All results below come from a machine-learned surrogate that estimates what the named method would give; none is a calculation or measurement. Some random noise has been added.

Going by surrogate r²SCAN, the dopant segregation energy (best interface site relative to the semiconductor interior, negative if the interface is preferred) for an interface between Er5Si3 and silicon(001) containing substitutional Sn on the Si site (remark: an idealized interface) should be -0.6 eV.
Applied to an interstitial Zn atom at the buried interface of gallium-covered silicon(001) (remark: an idealized interface), surrogate r²SCAN gives the segregation energy (final minus initial energy as the dopant leaves the semiconductor interior for the best interface site) as -1.81 eV.
Result for an overlayer of bismuth(0001) on MoN-ended molybdenum mononitride (11-20) with C at 10.8 atoms per nm² at the buried interface (remark: this method has passed no lab check, and failed one on pairs that react), surrogate r²SCAN+rVV10 level, relaxed adhesion energy (work per area to split the interface, minimized over which surface keeps the impurity): about 0.9 J/m².
The defect-defect binding energy obtained with surrogate HSE06 for the F adatom and C substituting for Se side by side in molybdenum diselenide monolayer (remark: all defects neutral) is 2.74 eV.
Applied to a vacancy whose nearest neighbours include three As in diamond-cubic Ge (Fd-3m), surrogate HSE06 gives the total binding energy (fully separated minus clustered, neutral charge states throughout) as 4.7 eV.
Going by surrogate HSE06, the complex binding energy (neutral pair from neutral constituents, energy released on pairing) for interstitial B next to interstitial Sc in CuAu-I ordered InGaAs2 (P-4m2, an ordered alloy) should be 1.99 eV.
As for the gold(001)/tantalum carbide (001) stack with O impurities at 3.8e14 cm⁻² between the layers (remark: this method has passed no lab check, and failed one on pairs that react), the work of separation with surrogate r²SCAN+rVV10 comes out at 1.0 J/m².
Result for the SbBe2V cluster in diamond cubic Si (Fd-3m) (remark: all defects neutral), surrogate HSE06 level, total cluster binding energy: about 5.1 eV.
Based on surrogate HSE06, the complex binding energy (sum of the two neutral formation energies minus that of the neutral pair) for an extra W atom on the monolayer and an added Hf atom on top of the layer on neighbouring sites in molybdenum disulfide monolayer is estimated at about 2.3 eV.
In this work, the segregation energy per atom (most stable interface position minus a position inside the semiconductor) for a single Ru interstitial in the interfacial region of a-Al0.6Nd0.4O1.5/silicon(001) (remark: an idealized interface; a learned potential made the glass) at the surrogate r²SCAN level is -0.3 eV.
Result for a substitutional Cd atom adjacent to a substitutional Na atom in diamond cubic Si (Fd-3m, no. 227), surrogate HSE06 level, pair binding energy (positive means attraction) for neutral defects: 1.6 eV.
The table lists the surrogate r²SCAN interfacial segregation energy (energy at the preferred interface site, taking the semiconductor interior as zero) for substitutional Zn on the Ge site placed at the Mo3Ge-on-germanium(110) interface (remark: an idealized interface) as -0.8 eV.
In surrogate r²SCAN, the interfacial segregation energy (energy at the preferred interface site, taking the semiconductor interior as zero) associated with the Ag interstitial in the interfacial region of ruthenium/silicon(110) (remark: an idealized interface) is -1.97 eV.
The Eb for neutral defects (positive = bound) for a Be substitutional on Si neighboring the Cr interstitial in zinc-blende SiGe (alloy in an ordered configuration), according to surrogate HSE06, is 2.0 eV.
Question: For a substitutional S atom at the silicon(111) face beneath a layer of tungsten digermanide (MoSi2 type) (remark: an idealized interface), what is the segregation energy (minimum dopant energy over interface sites minus its energy within the semiconductor) in surrogate r²SCAN? Answer: about -2.8 eV.
